Machine-learning estimates, not calculations

Crystal	Space group	System	Theory	Remark	Result
β-Si3N4	-	Si monovacancy as a nearest neighbour of Zn on the Si sublattice	ML-predicted HSE06	shallow levels aren't counted	transition level above valence band (-5/-6) 4.15 eV
tetragonal SrTiO3	I4/mcm	first-neighbour pair formed by Mo on the Sr sublattice and substitutional C on the O site	surrogate HSE06	shallow levels aren't counted	E(+6/+5) − E_VBM 2.26 eV
wurtzite GaN	-	nearest-neighbor pair of a Cu_i interstitial and substitutional Re on the Ga sublattice	ML-predicted HSE06	shallow levels aren't counted	thermodynamic charge transition level (+2/+1) from the valence band 1.94 eV
monoclinic HfO2	-	I-on-O substitution in the first coordination shell of the O vacancy	surrogate HSE06	shallow levels aren't counted	+1/-1 ionization level above the VBM 4.87 eV